A fitted model's guesses (not simulated directly).

With ML-r²SCAN+rVV10, we obtain for amorphous Al74Mg26 oxide (remark: a learned potential made the glass) a gravimetric density of 3.1 g/cm^3.

With ML-r²SCAN with HSE06 band edges, we obtain for the HfC/Si (001) interface, with Pt segregated at the interface (remark: this method failed a lab check) a barrier height Φ_Bn of 0.5 eV.

Calculations on orthorhombic Hf3Zn6In4Ga2 (space group Cmmm, No. 65) with ML-DFT (r2SCAN) yield a shear modulus G of 54 GPa.

Calculations on monoclinic Li4LaScB2S8 (space group Cm, No. 8) with ML-DFT (r2SCAN) yield a hole effective mass of 1.1 m_e.

With ML-DFT (r2SCAN), we obtain for a crystalline ZrAlC2 gate electrode on amorphous Al2O3 (remark: a learned potential made the glass) an ideal work of separation with unrelaxed surfaces of 2.9 J m-2.

Calculations on cubic Ti6Pt7Al16 (space group Fm-3m, No. 225) with ML-DFT (r2SCAN) yield a K_0 of 157 GPa.

With ML-r²SCAN with HSE06 band edges, we obtain for barium substituting for lead (Ba_Pb) in monoclinic V2ZnPb3O9 (space group C2/c, No. 15) (remark: further charges may be stable) a transition level ε(0/-1) measured from the VBM of 3.4 eV.

With ML-DFT (r2SCAN), we obtain for monoclinic KRb3Ba4H24N12 (space group C2/c, No. 15) a static k value of 10.

With ML-DFT (r2SCAN), we obtain for monoclinic Y3MgAu3In2 (space group C2/c, No. 15) a shear modulus G of 33 GPa.

Calculations on WS2 monolayer/Sb (0001) with ML-r²SCAN+rVV10 with HSE06 band edges (remark: this method failed a lab check) yield a barrier height Φ_Bn of 0.4 eV.

Calculations on tetragonal Sc5Ga2Sn(321) surface (space group I4/mcm, No. 140) with ML-DFT-PBEsol yield a work function Φ of 3.7 eV.

With ML-DFT (r2SCAN), we obtain for the (0001) surface of Mn4Pt15Sn (space group P31m) a work function Φ of 5.1 eV.